# Predictions of a model fitted to DFT for real and hypothetical materials (not calculations)

Calculations on the (0001) surface of Ge3N4 (P-3m1) with ML-PBEsol yield a valence band maximum below the vacuum level of 7.0 eV.
With ML-r2SCAN+U+rVV10, we obtain for the (001) face of Cs2Ni5Rh2P2O14 (P-1) a valence band maximum below the vacuum level of 2.4 eV.
Calculations on the (100) face of GeSiO4 (Pmma) with ML-r²SCAN yield a valence band maximum below the vacuum level of 8.3 eV.
With ML-r²SCAN, we obtain for the (012) face of Gd2MgZrO6 (P2_1/c) a valence band maximum below the vacuum level of 6.1 eV.
With ML-r²SCAN, we obtain for the (100) face of AgPH3F3 (Fm-3m) a valence band maximum below the vacuum level of 6.2 eV.
With ML-r2SCAN+rVV10, we obtain for the (102) face of Ga4Sb3As (I-42m) a valence band maximum below the vacuum level of 4.8 eV.
Calculations on the (10-11) face of Ba3MgAs2O9 (P6_3/mmc) with ML-r2SCAN+rVV10 yield a valence band maximum below the vacuum level of 4.7 eV.
Calculations on the (021) face of Hg2HfSe3 (C2) with ML-r2SCAN+rVV10 yield a valence band maximum below the vacuum level of 5.9 eV.